Surrogate-model predictions

According to ML-r2SCAN+rVV10, BaH$_2$(100) on an AgCuS(100) substrate has a work of separation of 1 J/m². According to ML-r2SCAN+rVV10, LaRh(010) on a Ni(111) substrate has a work of separation of 2.9 J/m².